Estimates for ideal, clean interfaces

formula & method & remark & work per unit area to separate the interface into two free surfaces [J m-2] \\
\hline
YH$_{2}$(110) on Sr(0001) & ML-estimated r2SCAN+rVV10 & - & 1.2 \\
NbGa$_{3}$(112) on NiAl(110) & ML-estimated r2SCAN+rVV10 & - & 2.6 \\
ScPt$_{3}$(100) on YPtSb(110) & ML-estimated r2SCAN+rVV10 & this method failed a lab check: work of separation & 3 \\
R-3m HgIn(10-14) on P3121 Te(10-10) & ML-estimated r2SCAN+rVV10 & this method failed a lab check: work of separation & 0.8 \\